# A fitted model's guesses for materials that may not exist (not calculations)

crystal  functional  remark  band offset VBM(first layer) − VBM(second layer) [eV]
junction between AlGaAs (Al content 12.5%) and In0.625Ga0.375As0.25P0.75 on a (001) GaAs substrate  ML-HSE06+SOC  this method failed a lab check  0.15
junction between GaPSb (Sb content 68.75%) and AlAs on a (001) Si0.5Ge0.5 substrate  ML-HSE06+SOC  this method failed a lab check  1.37
junction between AlGaN (Al content 25%) and ZnO on a (0001) Mg0.375Zn0.625O substrate  ML-HSE06+SOC  this method failed a lab check  -0.17
GaAs0.75Sb0.25/AlP0.375Sb0.625 on GaAs0.4375P0.5625(001)  ML-HSE06+SOC  this method failed a lab check  0.12